Rough figures, taken from calculations and perturbed at random

compound	case	method	remark	result
monoclinic ZrO2	Sr replacing Zr complexed with a F interstitial (Sr_Zr–F_i)	approximate HSE06 hybrid DFT	Sr_Zr–F_i(0) can rearrange into a lower defect; the host may rearrange around Sr_Zr–F_i(0); Sr_Zr–F_i can rearrange into a lower defect; the host may rearrange around Sr_Zr(0); the host may rearrange around F_i(0); F_i can rearrange into a lower defect	binding energy for Sr_Zr^0 + F_i^0 ⇌ (Sr_Zr-F_i)^0 (positive if bound) 1.75 eV
diamond (C)	nitrogen–vacancy centre (N_C–Vac_C)	approximate HSE06 hybrid DFT	-	binding energy for N_C^0 + Vac_C^- ⇌ (N_C-Vac_C)^- (positive if bound) 4.4 eV